Machine-learning estimates, not calculations

surrogate r²SCAN+rVV10 run on K2PtCl4(111) covered by TiGe2(111) (remark: this method failed a lab check: work of separation) finished: work of separation = 0.39 J/m²
surrogate r²SCAN+rVV10 run on Cu(110) covered by Ba3SnO(110) finished: work of separation = 1.31 J/m²
surrogate r²SCAN+rVV10 run on P63/mmc Ho(10-10) on Fm-3m MgS(100) (remark: this method failed a lab check: work of separation) finished: work of separation = 1.14 J/m²
surrogate r²SCAN+rVV10 run on Fddd TiSi2(001) on I4/mcm Co2B(211) finished: work of separation = 4.09 J/m²